Approximate values from a learned model for known or invented materials.

We ran ML-r2SCAN with HSE06 band edges on ScNi on InAlP<sub>2</sub> (001) (remark: this method failed a lab check) and found that its φ<sub>Bn</sub> is 0.80 eV. We ran ML-r2SCAN on ZrIr<sub>7</sub>Ga<sub>16</sub> in No. 139 and found that its shear modulus of elasticity is 46.1 GPa. When the (111) surface of YCo2Al8 in Pbam is calculated with ML-r2SCAN, the surface energy γ is 1.59 J/m². We ran ML-HSE06 on fluorine at the sulfur position in ordered Hg<sub>0.25</sub>Cd<sub>0.75</sub>S in No. 215 (remark: further charges may be stable) and found that its charge-state transition level (1+/0) referenced to the VBM is 1.66 eV.